Machine-learning estimates, not calculations

cubic SrHg(110) on a cubic BaZrO3(100) substrate was studied in ML-predicted r2SCAN+rVV10 (remark: this method failed a lab check: work of separation), where its work of separation W_sep equals 1.47 J/m². Within ML-predicted r2SCAN+rVV10, cubic ErAuSn(110) on a cubic AgSbF6(110) substrate is found to have a work of separation W_sep of 2.87 J/m².